# Estimates from a network trained on simulations for real and hypothetical materials (not calculations)

ML-r2SCAN with spin–orbit coupling run on orthorhombic KBaAsS4 (Pnma) finished: conduction-band spin splitting Δ_c = 0.0 meV
ML-r2SCAN with spin–orbit coupling run on K8Lu7CdCl31 (C2) finished: conduction-band spin splitting Δ_c = 0.0 meV